# ML estimates for real and hypothetical materials (not first-principles results)

Calculations on a-Al-La-Zr-O (cation ratio Al:La:Zr = 68:18:14) with ML-r2SCAN+rVV10 (remark: a learned potential made the glass) yield a Young's modulus E of 124 GPa. Calculations on a-In-Zn-Si-O (cation ratio In:Zn:Si = 94:3:3) with ML-r2SCAN+rVV10 (remark: a learned potential made the glass) yield a Young's modulus E of 107 GPa. With ML-r2SCAN+rVV10, we obtain for a-Si-Ta-Zr-O (cation ratio Si:Ta:Zr = 39:31:30) (remark: a learned potential made the glass) a Young's modulus E of 82 GPa. With ML-r2SCAN meta-GGA, we obtain for a-SiN₀.₁₆₃ (remark: a learned potential made the glass; the modulus is about 15% above a fully relaxed glass's) a Young's modulus E of 104 GPa. With ML-r2SCAN+rVV10, we obtain for amorphous Ge14S14Te63Se9 (remark: a learned potential made the glass) a Young's modulus E of 18 GPa. Calculations on amorphous S48Si46Zr6 with ML-r2SCAN meta-GGA (remark: a learned potential made the glass; the modulus is about 15% above a fully relaxed glass's) yield a Young's modulus E of 37 GPa. With ML-r2SCAN+rVV10, we obtain for a-Se-As-Sc (38 at.% As and 14 at.% Sc, balance Se) (remark: a learned potential made the glass) a Young's modulus E of 24 GPa. Calculations on a-Si₃₂.₇Ta₄.₅O₃₅.₂N₂₇.₆ with ML-r2SCAN+rVV10 (remark: a learned potential made the glass) yield a Young's modulus E of 141 GPa.